crystal & symmetry & system & method & remark & result \\
\hline
glassy Ga34In26Te19S21 & - & - & ML-r2SCAN with HSE06's shift & a learned potential made the glass; this method failed a lab check & predicted Tauc bandgap E_g 0.62 eV \\
HVO3 & P21/c & - & ML-r2SCAN+rVV10 & - & m_h* 5.6 m_0 \\
Ta3S4 & No. 156 & - & ML-r2SCAN+rVV10 & - & free-carrier plasma frequency 2.30 eV \\
Cs2RbPu3O12 & No. 166 & - & ML-HSE & - & predicted VBM–CBM gap 2.61 eV \\
La4HgSe3 & No. 139 & (100) slab & ML-r²SCAN & - & work function 2.82 eV \\
amorphous Na17S60Se23 & - & - & ML-r2SCAN with HSE06's shift & a learned potential made the glass; this method failed a lab check & predicted Tauc bandgap E_g 1.99 eV \\
Fe6SbRh & Pm-3 & (110) surface & ML-r²SCAN & - & work function 4.14 eV \\
Sr3BiN(100) with an AcOBr(001) overlayer & - & - & ML-r2SCAN+rVV10 & this method failed a lab check & work of separation (WoS) 0.42 J m-2 \\
IrSi(010) (MnP structure) covered by AgMg(110) & - & - & ML-r2SCAN+rVV10 & this method failed a lab check & interfacial cleavage energy 2.77 J m-2 \\
glassy (B2O3)0.55(SiO2)0.326(CaO)0.124 & - & - & ML-r2SCAN+rVV10 & a learned potential made the glass & ρ 2.10 g/cc \\
glassy Ga10Ge25Se65 & - & - & an ML model of a learned potential & - & ρ 4.19 g/cc \\
La3Mg5Ge5 & No. 220 & - & ML-r²SCAN & - & free-carrier plasma frequency 1.87 eV \\
NbB2(0001)/tetragonal ZrO2(001), fit 3 & - & - & ML-r2SCAN+rVV10 with HSE06 band edges & this method failed a lab check & electron Schottky barrier 1.01 eV \\
SrO & Fm-3m & Cl on O's site, in the growth that favours it most & ML-r2SCAN with HSE06 band edges & further charges may be stable & formation energy ΔE_f with the Fermi level at the center of the bandgap -0.10 eV \\
Sn3TiO8 & No. 2 & H_i, at the chemical potential limit most favorable to the defect & ML-r2SCAN with HSE06 band edges & further charges may be stable & formation energy ΔE_f with the Fermi level at the center of the bandgap -0.38 eV \\
glassy (B2O3)0.596(K2O)0.239(SiO2)0.165 & - & - & ML-r2SCAN+rVV10 & a learned potential made the glass & energy of formation from the elements -2.56 eV per atom \\
Ba2Y2S5 & No. 26 & v_Y & ML-r2SCAN with HSE06 band edges & further charges may be stable & transition level ε(0/−) measured from the VBM 0.87 eV \\
Y2Cr3Ge5 & No. 72 & v_Ge^{×}, under germanium-rich conditions & ML-r²SCAN & - & defect formation energy 1.14 eV \\
CaSiAsP & No. 24 & (102) slab & ML-r2SCAN+rVV10 & - & surface energy per unit area 0.83 J m-2 \\
glassy (SiO2)0.55(MgO)0.41(TiO2)0.04 & - & - & an ML model of a learned potential & - & ρ 2.55 g/cc \\
Cs2LiGaF6 & No. 166 & - & ML-r²SCAN & - & ε(0) 7.6 \\
In0.75Al0.25As/Ge on InP(001) & - & - & ML-HSE06 + spin-orbit coupling & this method failed a lab check & conduction band step from In0.75Al0.25As to Ge -0.05 eV \\
Al0.375Ga0.625As–Zn0.9375Mg0.0625Se heterointerface, strained to GaAs (110) & - & - & ML-HSE06 + spin-orbit coupling & this method failed a lab check & valence band step from Zn0.9375Mg0.0625Se to Al0.375Ga0.625As 0.86 eV \\
glassy Si0.83Sc0.17O0.958N0.638 & - & - & ML-r²SCAN & a learned potential made the glass & form. energy -2.20 eV per atom \\
Zr2Sc2Ni3Ru3Rh6 & No. 166 & - & ML-r²SCAN & - & free-carrier plasma frequency 3.45 eV \\
Rb2AlGaSi6O16 & No. 2 & - & ML-r²SCAN & - & m_e* 0.50 m_0 \\
glassy La0.67Al0.21Y0.06Hf0.06O0.897N0.422 & - & - & ML-r2SCAN+rVV10 & a learned potential made the glass & energy of formation from the elements -2.88 eV per atom \\
Mg16Se8S7O & No. 2 & - & ML-r2SCAN+rVV10 & - & m_h* 1.02 m_0 \\
largely disordered CuTi on top of ZrO2, with 4.5 O/nm² at the interface & - & - & ML-r²SCAN & a learned potential made the glass; this method failed a lab check & effective work function 3.73 eV \\
Hf24AlGe15 & No. 44 & - & ML-r²SCAN & - & bulk elastic modulus 142 GPa \\
KBr(110) (rock salt structure) covered by Bi(0001) & - & - & ML-r2SCAN+rVV10 & this method failed a lab check & interfacial cleavage energy 0.20 J m-2 \\
Hf3Mn2Zn & No. 123 & (111) slab & ML-r²SCAN & - & work function 3.74 eV \\